Note: every value here is a machine-learned estimate of the named method's result; none was calculated or measured. Some random noise has been added.

ML-estimated HSE06 predicts the neutral-pair binding energy (positive when the pair is more stable than its separate neutral parts) for a single Cu interstitial in the first coordination shell of Mg occupying one B site in bulk hexagonal BN to be about 5.7 eV.
Going by ML-estimated r2SCAN+rVV10, the impurity-modified work of separation for the Al3Sc(111)-on-rhombohedral oxyfluoride-type YOF(0001) interface carrying C at a dose of 3.5e14 cm^-2 (remark: this method failed a lab check: a work of adhesion's change between two substrates) should be 0.6 J/m2.
Our ML-estimated HSE06 estimate of the pairing energy (isolated neutral defects minus neutral pair, positive if bound) for the In monovacancy in the first coordination shell of the Cr_In substitutional defect in bixbyite In2O3 is 2.67 eV.
The value we adopt for the ML-estimated r2SCAN dopant segregation energy (positive if the dopant prefers the semiconductor interior to every interface site) of the Mo interstitial placed at the amorphous Al0.6Hf0.4O1.7-on-SiGe(001) interface (remark: an idealized interface; a learned potential made the glass) is -0.39 eV.
Estimated separation energy per unit area (after relaxation, impurity kept on the side that minimizes the energy) for Os(0001) on B-ended NbB2(0001) (aluminium diboride structure) with 6.9 atoms of B per square nanometre trapped beneath the film (remark: not checked against measurements) (ML-estimated r2SCAN): about 2.6 J/m2.
We consider a complex of one Be atom in place of a host Si atom and an interstitial Zr atom at nearest-neighbour separation in SiO2, for which the ML-estimated HSE06 pair dissociation energy (energy needed to split the neutral pair into isolated neutral defects) is about 10.0 eV.
ML-estimated HSE06 interstitial detachment energy (cost of moving the added interstitial far from the cluster, all species neutral) for Fe at an interstitial site trapped by a vacant site bordered by four Ga in substitutional positions in Si (Fd-3m): 1.79 eV.
This section concerns the YGa2/Si(001) interface with interstitial vanadium (remark: an idealized interface), whose interfacial dopant segregation energy in ML-estimated r2SCAN is -2.15 eV.
In the case of substitutional Ga at the interface between RhSn2 and Si(001) (remark: an idealized interface), the segregation energy from ML-estimated r2SCAN is -0.85 eV.
For baddeleyite-type HfO2(111) covered first with 0.62 ML of Cl and then with CuZn(110) (remark: not checked against measurements), the work of separation (relaxed separated slabs minus the joined interface, per unit area, with the impurity on its preferred side) expected from ML-estimated r2SCAN is 0.3 J/m².
Going by ML-estimated HSE06, the pair binding energy (energy of the isolated neutral defects minus that of the neutral pair) for the Pt-on-Ge substitution and substitutional Pt on the Ge site on neighbouring sites in germanium should be 0.6 eV.
For a system consisting of substitutional Li on the Ge site and one O atom in place of a host Si atom side by side in SiGe, ordered as zinc blende (the real alloy is random), the ML-estimated HSE06 defect-pair binding energy (all species neutral, positive for attraction) is 3.1 eV.
The ML-estimated r2SCAN result for the segregation energy (dopant energy at the best interface site minus that inside the semiconductor) of interstitial W at the interface of Y3Si5 on SiGe(110) (remark: an idealized interface) is -2.1 eV.
Result for the nearest-neighbour pair of substitutional Sc on the In site and the Mo-on-In substitution in In2O3 (Ia-3) (remark: all defects neutral), ML-estimated HSE06 level, binding energy: 0.4 eV.
According to ML-estimated HSE06, the pair binding strength (energy by which the neutral pair lies below its separate neutral constituents) for the nearest-neighbour configuration of Na on the Ge sublattice and Sc substituting for Si in SiGe (F-43m) equals about 3.00 eV.
